Surrogate-model predictions for known or invented materials (not simulated directly).

We ran ML-DFT-r2SCAN on Be3Co2Tl2F12 (space group R3, No. 146) and found that its conduction-band effective mass is 30 mₑ.

We ran ML-DFT-r2SCAN on Nb2BaCs2O7 (space group Fmm2, No. 42) and found that its estimated electronic band gap is 2.55 eV.

When amorphous Sn–Ge–Se (21 at.% Sn, 49 at.% Ge and 30 at.% Se) is calculated with ML-r2SCAN+rVV10 (remark: a learned potential made the glass), the mass density (ρ) is 5.36 g/cc.

When ordered Mo0.75W0.25S2 (space group Pmn21, No. 31) (at 300 K) is calculated with ML-r2SCAN+rVV10, the κ_lat without phonon-isotope scattering is 68 W/m·K.

We ran ML-DFT-HSE06 on PdPbS2ClF (space group P4/mmm) and found that its estimated electronic band gap is 1.01 eV.

We ran ML-r2SCAN with hybrid band edges on amorphous Ga0.9Sc0.1O0.91N0.39 on monolayer WSe2 (remark: a learned potential made the glass; this method failed a lab check) and found that its ΔE_c (insulator relative to the semiconductor) is -0.29 eV.

We ran ML-r2SCAN with HSE06 band edges on VB in contact with InGaAs2(110) (remark: this method failed a lab check) and found that its electron injection barrier is -0.19 eV.

When PdPb2 in contact with H-terminated diamond(111) is calculated with ML-DFT-r2SCAN, the interfacial energy γ is -0.59 J m⁻².

We ran ML-r2SCAN+rVV10 on amorphous lanthanum boron oxide (B/(La+B) = 0.32) (remark: a learned potential made the glass) and found that its tensile modulus is 75 GPa.

We ran ML-r2SCAN+rVV10 on a rock-salt MgO(100)/orthorhombic HfSi(001) stack, coincidence cell 3 (remark: this method failed a lab check) and found that its interface separation energy is 1.01 J m⁻².

We ran ML-r2SCAN+rVV10 with HSE06 band edges on the orthorhombic Ca3VN3(001)/paraelectric BaAl2O4(0001) heterointerface and found that its valence band offset (film relative to the substrate) is 3.49 eV.

We ran ML-r2SCAN+rVV10 on amorphous Si62Co38 oxynitride with 19% N (remark: a learned potential made the glass) and found that its energy of formation ΔE_f is -2.24 eV per atom.

We ran ML-DFT-r2SCAN on IrGa in contact with GaN(10-10) and found that its interfacial energy γ is 1.24 J m⁻².

When Vac_Sr migration in Nb4Sr5O15 (space group P-3c1, No. 165) (ion charge: 2, path: the easiest) is calculated with ML-r2SCAN on a learned potential's paths, the migration energy ΔE_m is 0.69 eV.

When Ga3AuCa4 (space group Pmm2, No. 25) is calculated with ML-DFT-r2SCAN, the ħω_p is 3.62 eV.

We ran ML-DFT-r2SCAN on Ir2LuGe2(110) surface (space group I4/mmm, No. 139) and found that its surface formation energy is 1.36 J m⁻².

When Au4Pt2Zn9 (space group R-3m, No. 166) is calculated with ML-DFT-r2SCAN, the E_form is -0.28 eV per atom.

When the (010) surface of Li5Cu4V3Se12 (space group P222) is calculated with ML-DFT-r2SCAN, the ionization energy is 5.06 eV.

We ran ML-HSE06 + SOC on Al0.5Ga0.5As/In0.4375Al0.5Ga0.0625P on GaAs(001) (remark: this method failed a lab check) and found that its valence band offset (first layer relative to the second layer) is 0.49 eV.

When AlLiFr2As2(001) surface (space group Ibam, No. 72) is calculated with ML-r2SCAN+rVV10, the ionization energy is 1.40 eV.

When Mo5Ge3 (space group I4/mcm, No. 140) is calculated with ML-r2SCAN+rVV10, the bulk modulus B_0 is 235 GPa.

We ran ML-DFT-r2SCAN on Ti4AlSi2N8 (space group R-3m, No. 166) and found that its E_form is -1.59 eV per atom.

When I4/mcm Ir3Si(101) on Pnma SrSnO3(010) is calculated with ML-r2SCAN+rVV10 (remark: this method failed a lab check), the interface separation energy is 2.20 J m⁻².

When TiPt3 on Ga2AsSb(001) is calculated with ML-r2SCAN with HSE06 band edges (remark: this method failed a lab check), the electron injection barrier is 0.18 eV.

When CoBiBa2O5 (space group P-1, No. 2) is calculated with ML-r2SCAN and HSE06, the high-frequency relative permittivity is 4.32.

When CuSr2Si3(012) surface (space group Fmmm, No. 69) is calculated with ML-DFT-r2SCAN, the vacuum work function is 3.34 eV.

We ran ML-r2SCAN with hybrid band edges on a-Si0.6Sr0.4O1.6 on GaN (remark: a learned potential made the glass; this method failed a lab check) and found that its ΔE_c (insulator relative to the semiconductor) is 2.87 eV.

When the In0.375Al0.1875Ga0.4375As–CdxMg1−xSe (x = 0.375) heterointerface, (001) orientation, at the in-plane lattice constant of InAs is calculated with ML-HSE06 + SOC (remark: this method failed a lab check), the valence band offset (first layer relative to the second layer) is 1.36 eV.

When amorphous SiO2/HfO2 with an oxide layer of 75% Lu and 25% U is calculated with ML-DFT-r2SCAN (remark: a learned potential made the glass; this method failed a lab check; the HfO2 is largely crystalline), the ΔV_T is -0.138 V.

When K7Cs6(0001) surface (space group P63/mmc, No. 194) is calculated with ML-r2SCAN+rVV10, the vacuum work function is 2.11 eV.

We ran ML-DFT-r2SCAN on ErAs in contact with GaN(000-1) and found that its interfacial energy γ is 1.49 J m⁻².

We ran ML-r2SCAN+rVV10 on amorphous Si-Al-Ca-O-N (cation ratio Si:Al:Ca = 48:38:14, N/(N+O) = 0.59) (remark: a learned potential made the glass) and found that its mass density (ρ) is 2.97 g/cc.